Estimates, from a fitted model

# ML-estimated enthalpy of formation [eV/atom]; ML-estimated bulk modulus [GPa]; ML-estimated point of fusion [K]; ML-estimated Debye temperature [K]; ML-estimated atomic volume [Å³]
AuCsCl4 (C2/c): -1.09, 12, 553, 110, 31
TaAl1.25Cu0.75: -0.34, 170, 1710, 390, 15.0
Co9In3Ti3Ta: -0.27, 170, 1567, 370, 13.7
Hf3Y: -0.07, 80, 2076, 230, 24
FeLiSe2: -0.76, 33, 1049, 220, 22
N15Si4: -0.02, 35, 685, 520, 13.4
SnCu2CoO4: -1.24, 130, 1397, 360, 12.4
Ru2Nd4I2O9: -2.60, 100, 1863, 300, 16.3